Neural-network predictions for possibly hypothetical materials (not calculations):

We ran ML-r²SCAN with HSE06 band edges on C at the As position (CAs) in TaRuAs (space group F-43m, no. 216) (in the growth regime where the defect forms most readily) (remark: further charges may be stable) and found that its ΔHf (EF = E_VBM + Eg/2) is 5.51 eV.
When Al19.7Ti14.5La3O62.9 glass is calculated with ML-r²SCAN with HSE06's shift (remark: a learned potential made the glass; this method failed a lab check), the estimated Tauc gap is 4.33 eV.
We ran ML-r2SCAN on zirconium-molybdenum-copper-nitrogen glass (73 at.% Zr, 14 at.% Mo, 8 at.% Cu and 5 at.% N) (remark: a learned potential made the glass; the modulus is about 15% above a fully relaxed glass's) and found that its Young's modulus E is 78 GPa.
When CaEu2Ga18H18 (space group Fm-3) is calculated with ML-r2SCAN, the plasma frequency is 0.77 eV.
When Zr2SbSe6 (space group C2/m, no. 12) is calculated with ML-r²SCAN+rVV10, the formation energy from the elements is -1.09 eV per atom.
We ran ML-r²SCAN with HSE06's shift on amorphous Ge52Si33Ni15 oxide (remark: a learned potential made the glass; this method failed a lab check) and found that its estimated Tauc gap is 5.03 eV.
When C2/m SrBi2O4(100) on F-43m CdS(111)A is calculated with ML-r²SCAN+rVV10 with HSE06 band edges, the Ev(SrBi2O4) - Ev(CdS) is -0.52 eV.
We ran ML-RPBE on the (01-12) surface of Sc5Zr3Cu8 (space group R-3m) and found that its energy of oxygen adsorption with the revised Perdew–Burke–Ernzerhof (RPBE) functional is -2.95 eV.
We ran ML-r²SCAN+rVV10 on (Hf0.84Ge0.16)O2 glass (remark: a learned potential made the glass) and found that its Young's modulus E is 137 GPa.
When YAg3S3 (space group P-31m, no. 162) is calculated with ML-HSE06, the estimated Eg is 2.02 eV.
When S on Hg's site in LiTlHgS2 (space group C2/m) is calculated with ML-DD-RSH-CAM (remark: further charges may be stable), the (+/0) level relative to the valence band maximum is 0.67 eV.
When a Zr3Pt electrode on a-ZrO2, interfacial oxygen 2 nm⁻² is calculated with ML-r2SCAN (remark: a learned potential made the glass; this method failed a lab check), the gate electrode EWF is 3.62 eV.
We ran ML-r²SCAN+rVV10 on amorphous Al44Sr31Ti25 oxide (remark: a learned potential made the glass) and found that its Young's modulus E is 84 GPa.
We ran ML-r2SCAN on Sb3Rh8Sn (space group R3m, no. 160) and found that its formation energy from the elements is -0.32 eV per atom.
When the Th3MoWAu3S13(131) surface (space group C2/m, no. 12) (from the bulk band edges) is calculated with ML-r2SCAN, the IP is 5.51 eV.
When tetragonal CoPt(101) on a SnSe(100) [Pnma] substrate is calculated with ML-r²SCAN+rVV10 with HSE06 band edges (remark: this method failed a lab check), the Schottky barrier height for electrons is 0.22 eV.